Surrogate-model predictions

| Crystal | Symmetry | Case | Theory | Remark | Result |
|---|---|---|---|---|---|
| InGaZnO₄ | P2/m | interstitial O paired with substitutional Ti on the Ga site, an ordered alloy | estimated DFT-HSE06 | shallow levels aren't counted | (+2/+1) thermodynamic transition level above the valence band edge 0.13 eV |
| monoclinic HfO2 | P21/c | In on Hf's site next to interstitial N | ML-DFT-HSE06 | shallow levels aren't counted | (-2/-4) thermodynamic transition level above the valence band edge 3.92 eV |
| hafnon (HfSiO₄) | - | antisite Si on the Hf sublattice paired with substitutional Ba on the Si site | surrogate DFT-HSE06 | shallow levels aren't counted | acceptor ionization energy (0/-1) 2.38 eV |
| 4H-SiC | - | N interstitial paired with substitutional La on the C site | ML-estimated DFT-HSE06 | shallow levels aren't counted | (+2/+1) thermodynamic transition level above the valence band edge 1.01 eV |
| cubic diamond (C) | - | substitutional Be dopant paired with a substitutional Be dopant | surrogate DFT-HSE06 | shallow levels aren't counted | acceptor ionization energy (0/-1) 1.9 eV |
| zinc blende CdTe | F4̄3m | substitutional P on the Te site paired with substitutional Ag on the Cd site | ML-predicted DFT-HSE06 | shallow levels aren't counted | (-1/-2) thermodynamic transition level above the valence band edge 0.59 eV |
| beta-Ga₂O₃ | - | interstitial O paired with substitutional Mo on the Ga site | estimated DFT-HSE06 | shallow levels aren't counted | acceptor ionization energy (0/-1) 3.08 eV |
| alpha-quartz SiO₂ | P3₂21 | N interstitial paired with substitutional F on the O site | ML-predicted DFT-HSE06 | shallow levels aren't counted | (+1/0) thermodynamic transition level above the valence band edge 1.34 eV |
| diamond cubic Si | - | Cr interstitial paired with a substitutional As dopant | estimated DFT-HSE06 | shallow levels aren't counted | (+1/0) thermodynamic transition level above the valence band edge 1.1 eV |
| BN | F4̄3m | Fe interstitial paired with substitutional Ge on the B site | estimated DFT-HSE06 | shallow levels aren't counted | (+1/0) thermodynamic transition level above the valence band edge 4.06 eV |
| monoclinic ZrO2 | P21/c | As on Zr's site next to In on Zr's site | surrogate DFT-HSE06 | shallow levels aren't counted | (+2/+1) thermodynamic transition level above the valence band edge 0.35 eV |
| theta-Al₂O₃ | - | substitutional Ta on the Al site paired with substitutional Si on the O site | ML-predicted DFT-HSE06 | shallow levels aren't counted | (+4/+2) thermodynamic transition level above the valence band edge 1.56 eV |
| rhombohedral LaAlO₃ | - | F interstitial paired with a Cu interstitial | ML-DFT-HSE06 | shallow levels aren't counted | (+1/0) thermodynamic transition level above the valence band edge 2.46 eV |
| wurtzite AlN | P6₃mc | H interstitial paired with substitutional Se on the N site | estimated DFT-HSE06 | shallow levels aren't counted | (+2/0) thermodynamic transition level above the valence band edge 2.61 eV |
| ZnTe | F4̄3m | Cr interstitial paired with substitutional O on the Te site | ML-estimated DFT-HSE06 | shallow levels aren't counted | (+1/0) thermodynamic transition level above the valence band edge 0.91 eV |
| β-Si₃N₄ | - | substitutional Te on the N site paired with substitutional Na on the Si site | estimated DFT-HSE06 | shallow levels aren't counted | (+3/+1) thermodynamic transition level above the valence band edge 0.71 eV |
| Si₂N₂O | Cmc2₁ | substitutional Te on the O site paired with substitutional F on the N site | ML-DFT-HSE06 | shallow levels aren't counted | (+2/0) thermodynamic transition level above the valence band edge 2.67 eV |
| HfZrO₄ | Pc | substitutional Li on the Zr site paired with substitutional La on the Zr site, an ordered alloy | surrogate DFT-HSE06 | shallow levels aren't counted | acceptor ionization energy (0/-1) 1.1 eV |
| fluorite CeO₂ | - | N interstitial paired with substitutional Al on the Ce site | estimated DFT-HSE06 | shallow levels aren't counted | (+2/+1) thermodynamic transition level above the valence band edge 1.66 eV |
| bixbyite In2O3 | Ia-3 | S on O's site next to interstitial H | surrogate DFT-HSE06 | shallow levels aren't counted | (+3/+1) thermodynamic transition level above the valence band edge 1.24 eV |
| 2H-WS₂ | P6₃/mmc | substitutional O on the S site paired with substitutional K on the W site | surrogate DFT-HSE06 | shallow levels aren't counted | acceptor ionization energy (0/-1) 0.32 eV |
| ZB InP | - | Mn interstitial paired with a Cl interstitial | ML-predicted DFT-HSE06 | shallow levels aren't counted | (+1/0) thermodynamic transition level above the valence band edge 0.73 eV |
| B4 ZnO | - | C interstitial paired with substitutional Mn on the Zn site | estimated DFT-HSE06 | shallow levels aren't counted | (+2/+1) thermodynamic transition level above the valence band edge 0.85 eV |
| anatase TiO₂ | - | Co interstitial paired with substitutional Cu on the Ti site | ML-predicted DFT-HSE06 | shallow levels aren't counted | (+3/+2) thermodynamic transition level above the valence band edge 0.67 eV |
| zinc blende GaAs | - | substitutional O on the As site paired with substitutional La on the Ga site | estimated DFT-HSE06 | shallow levels aren't counted | (+1/-1) thermodynamic transition level above the valence band edge 0.89 eV |
| alpha-CaF₂ | - | H interstitial paired with substitutional In on the Ca site | ML-predicted DFT-HSE06 | shallow levels aren't counted | (+2/0) thermodynamic transition level above the valence band edge 5.11 eV |
| rock salt MgO | - | substitutional Sr on the Mg site paired with substitutional Ga on the Mg site | estimated DFT-HSE06 | shallow levels aren't counted | (+1/-1) thermodynamic transition level above the valence band edge 5.63 eV |
| wurtzite BeO | P63mc | Sr on Be's site next to a vacancy of Be | ML-predicted DFT-HSE06 | shallow levels aren't counted | acceptor ionization energy (0/-1) 2.48 eV |
| wurtzite GaN | - | vanadium interstitial paired with substitutional F on the N site | ML-estimated DFT-HSE06 | shallow levels aren't counted | (+1/0) thermodynamic transition level above the valence band edge 2.9 eV |
| rutile GeO₂ | P4₂/mnm | substitutional Sb on the Ge site paired with substitutional P on the O site | ML-DFT-HSE06 | shallow levels aren't counted | (+6/+4) thermodynamic transition level above the valence band edge 0.69 eV |
| cubic Sc2O3 | Ia-3 | Zn on Sc's site next to interstitial Cr | ML-estimated DFT-HSE06 | shallow levels aren't counted | (-2/-3) thermodynamic transition level above the valence band edge 5.66 eV |
| zircon-type ZrSiO₄ | - | Zr-site vacancy paired with substitutional Ca on the Si site | estimated DFT-HSE06 | shallow levels aren't counted | acceptor ionization energy (0/-1) 1.84 eV |